{"compound": "Na6CdF8", "space_group": "Fm-3m", "system": "Cd-site Li, in the growth limit that most favours this defect", "method": "ML-r2SCAN with HSE06 band edges", "remark": "further charges may be stable", "E_form (EF at midgap) [eV]": -0.1}
{"compound": "gallium sesquiselenide (Ga2Se3)", "space_group": "P61", "system": "Ga vacancy defect", "method": "ML-hybrid DFT (HSE06)", "remark": "further charges may be stable", "(0/-1) charge transition level above the VBM [eV]": 0.6}
{"compound": "Li3NbO4(110) on a Si(111) substrate", "method": "ML-r2SCAN+rVV10 with HSE06 band edges", "Ev(Li3NbO4) - Ev(Si) [eV]": -4.0}
{"compound": "MgNb2V2O11", "space_group": "Cm", "method": "ML-DFT (r2SCAN)", "me* [m_e]": 1.5}
{"compound": "Ba5In2Bi", "space_group": "I4/mcm", "method": "ML-DFT (r2SCAN)", "bulk elastic modulus [GPa]": 20}
{"compound": "P4/mmm TiAl(110) on Pmn21 Te2SO7(110)", "method": "ML-r2SCAN+rVV10", "remark": "this method failed a lab check", "work of separation W_sep [J/m²]": 2.7}
{"compound": "Ti2SiC", "space_group": "P63/mmc", "method": "ML-DFT (PBEsol)", "room-temperature resistivity [μΩ-cm]": 14}
{"compound": "YPS (Y2Si2O7)", "space_group": "P21/c", "system": "(10-2) surface, from the bulk band edges", "method": "ML-DFT (r2SCAN)", "valence band maximum below the vacuum level [eV]": 7.0}
{"compound": "Zn2Si5Te12", "space_group": "P2/c", "method": "ML-DFT (r2SCAN)", "modulus of rigidity [GPa]": 11}
{"compound": "ScCoBi2Te2", "space_group": "P21", "system": "neutral Bi vacancy defect, Bi-rich regime", "method": "ML-DFT (r2SCAN)", "defect formation enthalpy ΔHf [eV]": 0.9}
{"compound": "C(110) (diamond structure)–Pt(001) interface", "method": "ML-r2SCAN+rVV10 with HSE06 band edges", "Schottky barrier height for electrons [eV]": 4.0}
{"compound": "Sn9CO20", "space_group": "I-4", "method": "ML-PBE0", "E_f [eV/atom]": -1.5}
{"compound": "Pb(111) on NbB(111) (CrB structure)", "method": "ML-r2SCAN+rVV10", "remark": "this method failed a lab check", "work of separation W_sep [J/m²]": 1.9}
{"compound": "Pd13Te3(111) with a NbSe2(0001) overlayer", "method": "ML-r2SCAN+rVV10", "remark": "this method failed a lab check", "work of separation W_sep [J/m²]": 1.6}
{"compound": "Sr2Au3Sn6", "space_group": "P-62m", "system": "neutral Sr vacancy, Sr-rich", "method": "ML-DFT (r2SCAN)", "defect formation enthalpy ΔHf [eV]": 2.8}
{"compound": "GeIrSe", "space_group": "P21", "system": "Bi on Se's site", "method": "ML-r2SCAN with HSE06 band edges", "remark": "further charges may be stable", "(0/-1) charge transition level above the VBM [eV]": 0.1}
{"compound": "Na3TlF6", "space_group": "P21/c", "system": "(11-1) surface", "method": "ML-DFT (r2SCAN)", "γ_surf [J/m²]": 0.4}
{"compound": "NaLi4V3Cu8O16", "space_group": "P2/m", "system": "(010) surface", "method": "ML-r2SCAN+U", "valence band maximum below the vacuum level [eV]": 4.8}
{"compound": "non-crystalline Si22Se8S70 (at.%)", "method": "ML-r2SCAN+rVV10", "remark": "a learned potential made the glass", "mass density ρm [g/cm³]": 2.1}
{"compound": "crystalline Ru3ZrC4 deposited on Al2O3, with 7 interfacial O atoms per nm²", "method": "ML-DFT (r2SCAN)", "remark": "a learned potential made the glass", "work of adhesion Wad for rigid separation [J/m²]": 2.0}
{"compound": "PbSnO3/PbZrO3 on a (001) Ba0.5Sr0.5Zr0.5Ti0.5O3 substrate", "method": "an ML model of a dielectric-dependent hybrid + SOC", "remark": "this method failed a lab check", "Ec(PbZrO3) - Ec(PbSnO3) [eV]": 0.7}
{"compound": "Mn2Nb6Ge8AuS4", "space_group": "Cm", "method": "ML-hybrid DFT (HSE06)", "predicted E_gap [eV]": 0.0}
{"compound": "Ca2TbNbO6", "space_group": "P21/c", "method": "ML-DFT (r2SCAN)", "lattice contribution to the thermal conductivity at room temperature (directional average, single isotope per element, r2SCAN + BTE) [W/m·K]": 2.6}
{"compound": "non-crystalline (TiO2)0.67(MgO)0.19(GeO2)0.14", "method": "ML-r2SCAN+rVV10", "remark": "a learned potential made the glass", "Young modulus [GPa]": 114}